Machine-learning estimates, not calculations

Within estimated HSE06 hybrid DFT, a Li interstitial neighboring a Mn interstitial in o-hafnia in Pca21 (remark: shallow levels aren't counted) is found to have a (0/2−) transition level above the valence band of 5.45 eV. A Pd substitutional neighboring a Mn interstitial in silicon was studied in surrogate HSE06 hybrid DFT (remark: shallow levels aren't counted), where its (+/0) donor level above the valence band equals 0.69 eV. P at the N position neighboring Ta at the Ga position in gallium nitride was studied in surrogate HSE06 hybrid DFT, where its E_b for (P(N)–Ta(Ga))²⁺ formed from P(N)⁰ + Ta(Ga)²⁺ (positive if bound) equals 0.04 eV. Within estimated HSE06 hybrid DFT, P at the O position neighboring a Cr interstitial in alpha-quartz silica (remark: shallow levels aren't counted) is found to have an acceptor ionization energy (0/−) of 6.13 eV.